Task: estimate the ML-DFT (r2SCAN) result for the neutral Sc vacancy in orthorhombic ScNb15 (Cmmm, no. 65) (Sc-rich).
Answer: ΔM_net 0.00 μ_B

Task: estimate the ML-DFT (r2SCAN) result for the neutral vanadium vacancy in rhombohedral V7Mo (R-3m, no. 166) (V-rich).
Answer: ΔM_net 0.41 μ_B

Q: What does ML-DFT (r2SCAN) give for the neutral Cu vacancy in triclinic copper dialuminide (P-1, no. 2) (Cu-rich)?
A: The ΔM_net is -0.01 μ_B.

Task: estimate the ML-DFT (r2SCAN) result for the neutral Ge vacancy in orthorhombic TiAl2Ge (Cmcm, no. 63) (Ge-rich).
Answer: ΔM_net 0.00 μ_B

Task: estimate the ML-DFT (r2SCAN) result for the neutral P vacancy in monoclinic AuIn2P3 (Cc, no. 9) (P-rich).
Answer: ΔM_net 0.52 μ_B

Q: What does ML-DFT (r2SCAN) give for the neutral Eu vacancy in hexagonal europium(III) perchlorate (P6_3/m, no. 176) (Eu-rich)?
A: The ΔM_net is -4.20 μ_B.

Q: What does ML-DFT (r2SCAN) give for the neutral S vacancy in rhombohedral ZrMo3S6 (R-3, no. 148) (S-rich)?
A: The ΔM_net is 0.01 μ_B.

Q: What does ML-DFT (r2SCAN) give for the neutral Sn vacancy in hexagonal Cu2ZrSn (P6_3/mmc, no. 194) (Sn-rich)?
A: The ΔM_net is -0.01 μ_B.

Task: estimate the ML-DFT (r2SCAN) result for the neutral Ta vacancy in tetragonal TaPt9In2 (P4/mmm, no. 123) (Ta-rich).
Answer: ΔM_net 0.00 μ_B

Task: estimate the ML-DFT (r2SCAN) result for the neutral Pd vacancy in tetragonal YCuPdAuF12 (P4/mmm, no. 123) (Pd-rich).
Answer: ΔM_net 1.15 μ_B

Task: estimate the ML-r2SCAN+rVV10 result for the neutral Cd vacancy in hexagonal cadmium(II) oxide (P6_3mc, no. 186) (Cd-rich).
Answer: ΔM_net 0.50 μ_B

Q: What does ML-r2SCAN+U give for the neutral O vacancy in monoclinic DyCrGeO5 (C2/c, no. 15) (O-rich) (remark: 4f moments left out)?
A: The ΔM_net is 0.01 μ_B.

Q: What does ML-r2SCAN+U give for the neutral Sr vacancy in orthorhombic Sr4Ta4O11 (Cmmm, no. 65) (Sr-rich)?
A: The ΔM_net is 0.01 μ_B.

Q: What does ML-DFT (r2SCAN) give for the neutral N vacancy in monoclinic Zr4O5N2 (Cm, no. 8) (N-rich)?
A: The ΔM_net is 0.77 μ_B.

Task: estimate the ML-DFT (r2SCAN) result for the neutral Zn vacancy in monoclinic Sr2ZnO3 (C2/c, no. 15) (Zn-rich).
Answer: ΔM_net 1.02 μ_B

Task: estimate the ML-DFT (r2SCAN) result for the neutral Ta vacancy in hexagonal TaCu2 (P6/mmm, no. 191) (Ta-rich).
Answer: ΔM_net 0.00 μ_B

Q: What does ML-r2SCAN+U give for the neutral O vacancy in cubic LaMn3Sc4O12 (Im-3, no. 204) (O-rich)?
A: The ΔM_net is 0.00 μ_B.

Task: estimate the ML-r2SCAN+rVV10 result for the neutral Si vacancy in orthorhombic silicon disulfide (Ibam, no. 72) (Si-rich).
Answer: ΔM_net -0.01 μ_B

Q: What does ML-DFT (r2SCAN) give for a neutral O vacancy in Na2GaPS2O7 (Cmcm) (O-rich)?
A: The ΔM_net is -0.01 μ_B.

Task: estimate the ML-DFT (r2SCAN) result for a neutral Cr vacancy in Pr3CrWO6S3 (P63/m) (Cr-rich) (remark: 4f moments left out).
Answer: ΔM_net 2.33 μ_B

Q: What does ML-DFT (r2SCAN) give for a neutral O vacancy in Cd3Sc2Re2As2O5 (I4/mmm) (O-rich)?
A: The ΔM_net is 0.01 μ_B.

Task: estimate the ML-r2SCAN+U result for the neutral O vacancy in tetragonal Sr8Co8O23 (I4mm, no. 107) (O-rich).
Answer: ΔM_net 0.03 μ_B

Task: estimate the ML-DFT (r2SCAN) result for the neutral O vacancy in monoclinic tungsten(VI) oxide (P2_1/c, no. 14) (O-rich).
Answer: ΔM_net 0.00 μ_B

Task: estimate the ML-DFT (r2SCAN) result for a neutral O vacancy in Sr2Y4Bi3O4Te (P4/mmm) (O-rich).
Answer: ΔM_net 0.02 μ_B

Q: What does ML-DFT (r2SCAN) give for a neutral Pt vacancy in Y3PtIn3Sn2 (P-62m) (Pt-rich)?
A: The ΔM_net is 0.00 μ_B.

Q: What does ML-DFT (r2SCAN) give for the neutral O vacancy in orthorhombic Ca8SnPb3O16 (Cmce, no. 64) (O-rich)?
A: The ΔM_net is 0.00 μ_B.

Q: What does ML-DFT (r2SCAN) give for the neutral O vacancy in orthorhombic ordered Ge0.25Sn0.75O2 (Immm, no. 71) (O-rich)?
A: The ΔM_net is 0.00 μ_B.

Task: estimate the ML-DFT (r2SCAN) result for a neutral Pt vacancy in Zn8PtTe7 (F-43m) (Pt-rich).
Answer: ΔM_net 0.01 μ_B

Q: What does ML-DFT (r2SCAN) give for the neutral Bi vacancy in tetragonal Hf4MnBi2 (I4/mcm, no. 140) (Bi-rich)?
A: The ΔM_net is 0.04 μ_B.

Q: What does ML-DFT (r2SCAN) give for a neutral O vacancy in GeTiO4 (P1) (O-rich)?
A: The ΔM_net is 0.01 μ_B.

Task: estimate the ML-DFT (r2SCAN) result for the neutral In vacancy in tetragonal CuInSiS4 (I-4, no. 82) (In-rich).
Answer: ΔM_net 1.58 μ_B

Q: What does ML-DFT (r2SCAN) give for the neutral Si vacancy in monoclinic lutetium oxyorthosilicate (C2/c, no. 15) (Si-rich)?
A: The ΔM_net is 0.00 μ_B.